About these data: all values are estimated by a machine-learned model of the named method and are neither calculated nor measured. Some random noise has been added.

Density functional theory with ML-predicted HSE06 puts the defect-defect binding energy for the first-neighbour pair formed by Cu occupying one Hf site and an interstitial Ti atom in polar orthorhombic HfO2 (remark: all defects neutral) at 7.85 eV.
ML-predicted HSE06 binding energy (neutral pair relative to its separate neutral parts, positive if bound) for a defect pair in SnO (P4/nmm) with interstitial C next to one F atom in an interstitial position: about 1.4 eV.
The ML-predicted HSE06 number for the pairwise binding energy of the nearest-neighbour configuration of one P atom in place of a host O atom and Zr occupying one Si site in α-quartz SiO2 (remark: all defects neutral) is -0.3 eV.
This section concerns Ga substituting for Zn as a nearest neighbour of a single Co interstitial in ZnO, whose neutral-state binding energy in ML-predicted HSE06 is 0.67 eV.
